Estimated by a model fitted to DFT

Compound & Symmetry & Case & Functional & Migration barrier [eV] \\
\hline
polar orthorhombic HfO$_{2}$ & Pca2$_{1}$ & Si$_\text{i}$ diffusion, doubly positive & ML-predicted r2SCAN meta-GGA & 1.69 \\
zincblende BN & F-43m & K–vacancy pair moving on the B sublattice, net charge -5 & surrogate r2SCAN meta-GGA & 3.49 \\
4H-SiC & P6$_{3}$mc & F–vacancy pair moving on the C sublattice, singly negative & ML-r2SCAN meta-GGA & 3.78 \\
zincblende BAs & F-43m & Ta–vacancy pair moving on the B sublattice, net charge 0 & ML-estimated r2SCAN meta-GGA & 3.87 \\
MgO & Fm-3m & Te migration by the interstitial mechanism, rock-salt, charge 0 & ML-r2SCAN meta-GGA & 0.91 \\
monoclinic ZrO$_{2}$ & P2$_{1}$/c & Zn$_\text{i}$ diffusion, doubly positive & ML-predicted r2SCAN meta-GGA & 2.26 \\
tetragonal SrTiO$_{3}$ & I4/mcm & F$_\text{i}$ diffusion, singly negative & surrogate r2SCAN meta-GGA & 1.08 \\
rocksalt TaC & Fm-3m & Cr–vacancy pair moving on the C sublattice & ML-estimated r2SCAN meta-GGA & 4.33 \\
β-Si$_{3}$N$_{4}$ & P6$_{3}$/m & I$_\text{i}$ diffusion, singly negative & ML-predicted HSE06 hybrid DFT & 0.08 \\
wurtzite GaN & P6$_{3}$mc & O$_\text{i}$ diffusion, doubly negative & estimated r2SCAN meta-GGA & 2.09 \\
orthorhombic YF$_{3}$ & Pnma & La$_\text{i}$ diffusion, triply positive & surrogate r2SCAN meta-GGA & 2.12 \\
ordered ferroelectric HfZrO$_{4}$ & Pc & Si$_\text{i}$ diffusion, net charge 0 & surrogate HSE06 hybrid DFT & 1.3 \\
bixbyite In$_{2}$O$_{3}$ & Ia-3 & Mn–vacancy pair moving on the In sublattice, singly positive & ML-r2SCAN meta-GGA & 2.71 \\
rutile GeO$_{2}$ & P4$_{2}$/mnm & Co$_\text{i}$ diffusion, doubly positive & ML-predicted HSE06 hybrid DFT & 0.48 \\
fluorite-type CaF$_{2}$ & Fm-3m & Pt$_\text{i}$ diffusion, net charge 0 & ML-predicted r2SCAN meta-GGA & 1.28 \\
zincblende AlAs & F-43m & Cl–vacancy pair moving on the As sublattice, triply positive & surrogate r2SCAN meta-GGA & 2.37 \\
diamond-cubic C & Fd-3m & Cd$_\text{i}$ diffusion, doubly positive & surrogate r2SCAN meta-GGA & 2.4 \\
Al2O3 & C2/m & F migration by the interstitial mechanism, θ-phase, charge +1 & ML-r2SCAN meta-GGA & 1.31 \\
Si & Fd-3m & Au migration by the interstitial mechanism, diamond-cubic, charge -1 & ML-predicted r2SCAN meta-GGA & 0.51 \\
wurtzite ZnO & P6$_{3}$mc & Br$_\text{i}$ diffusion, triply positive & ML-predicted HSE06 hybrid DFT & 1.1 \\
AlN & P63mc & Ta migration by the interstitial mechanism, wurtzite, charge +3 & ML-r2SCAN meta-GGA & 1.75 \\
zincblende GaAs & F-43m & C–vacancy pair moving on the As sublattice, doubly positive & ML-predicted HSE06 hybrid DFT & 2.31 \\
tetragonal SnO & P4/nmm & As$_\text{i}$ diffusion, net charge +5 & surrogate r2SCAN meta-GGA & 1.43 \\
diamond-cubic Ge & Fd-3m & Fe$_\text{i}$ diffusion, doubly positive & surrogate HSE06 hybrid DFT & 0.52 \\
rhombohedral LaAlO$_{3}$ & R-3c & Sb$_\text{i}$ diffusion, net charge +5 & ML-predicted r2SCAN meta-GGA & 2.86 \\
zincblende GaP & F-43m & Sb$_\text{i}$ diffusion, singly positive & surrogate r2SCAN meta-GGA & 0.91 \\
zincblende ZnTe & F-43m & P$_\text{i}$ diffusion, singly negative & estimated r2SCAN meta-GGA & 0.8 \\
zincblende ZnS & F-43m & Si–vacancy pair moving on the S sublattice, doubly negative & ML-HSE06 hybrid DFT & 2.87 \\
wurtzite BeO & P6$_{3}$mc & Au$_\text{i}$ diffusion, singly negative & ML-estimated r2SCAN meta-GGA & 0.96 \\
ZrSiO4 & I41/amd & Fe migration by the interstitial mechanism, zircon-type, charge +2 & ML-predicted r2SCAN meta-GGA & 0.54 \\
C54 TiSi$_{2}$ & Fddd & F$_\text{i}$ diffusion & estimated r2SCAN meta-GGA & 0.9 \\
GaSb & F-43m & W migration by the interstitial mechanism, zinc-blende, charge +2 & estimated r2SCAN meta-GGA & 1.17 \\